Neural-network predictions for possibly hypothetical materials:

ML-r2SCAN+rVV10 with HSE06 band edges predicts that the ZrOS(110)/TbNiSb(110) heterojunction (remark: 4f levels left out) has a band offset VBM(ZrOS) − VBM(TbNiSb) of -2.48 eV.
ML-r2SCAN on a learned potential's paths predicts that migration of the scandium vacancy in scandium aluminum arsenide (ScAlAs₂) (space group Pmc2₁) (ion charge: 3, path: the easiest) has a migration barrier E_m of 1.04 eV.
ML-DFT-r2SCAN predicts that thallium copper nickel fluoride (Tl₂CuNiF₆) (space group P-1) has a conduction-band effective mass of 7.4 m_0.
ML-DD-r2SCANH gives lithium scandium hafnium oxide (LiScHfO₄) (space group P4₁22) an estimated band gap of 7.60 eV.
ML-r2SCAN+rVV10 with HSE06 band edges gives the TlInSe₂(211)/MgGeN₂(010) heterojunction a band offset VBM(TlInSe₂) − VBM(MgGeN₂) of 1.50 eV.
ML-r2SCAN+rVV10 gives a neutral vacant sulfur site in strontium indium sulfide (Sr₂In₂S₅) (space group P2₁/c) (S-rich regime) a defect formation energy of 2.00 eV.
ML-DFT-r2SCAN predicts that Ca₃As₂O₈ (space group Cmce) has an isotropic average of the lattice thermal conductivity tensor at 300 K without isotopic disorder (phonon Boltzmann equation, r2SCAN meta-GGA) of 2.37 W m⁻¹ K⁻¹.
ML-r2SCAN+rVV10 with HSE06 band edges predicts that a native phosphorus interstitial in sodium thorium phosphide (Na₂ThP₂) (space group P-3m1) (remark: further charges may be stable) has an acceptor level (−/0) above E_v of 1.09 eV.
ML-r2SCAN+rVV10 with HSE06 band edges predicts that the CuCrO₂(01-12)/CaF₂(110) heterojunction has a band offset VBM(CuCrO₂) − VBM(CaF₂) of 4.43 eV.
ML-r2SCAN+rVV10 with HSE06 band edges predicts that Ni(111) on SnO₂(110) (rutile structure) has an n-type Schottky barrier of -0.07 eV.
ML-DFT-r2SCAN predicts that the CdFeInSiAs₄ (102) surface (space group P-42₁m) has a valence band maximum below the vacuum level of 5.05 eV.
ML-DFT-r2SCAN gives calcium beryllium sulfide (Ca₄BeS₅) (space group P-3) (remark: without LO-TO splitting) a highest optical phonon frequency at Γ of 544 cm⁻¹.